{"compound": "Rb2HgSnSe4", "space_group": "No. 121", "system": "(101)-oriented surface", "method": "ML-r2SCAN+rVV10", "γ_surf [J/m²]": 0.4}
{"compound": "In0.375Ga0.625As0.875Sb0.125/Al0.5In0.5As interface, (001) orientation, at the in-plane lattice constant of In0.5625Ga0.4375As", "method": "ML-HSE06 with spin–orbit coupling", "remark": "this method failed a lab check", "conduction band step from In0.375Ga0.625As0.875Sb0.125 to In0.5Al0.5As [eV]": 0.5}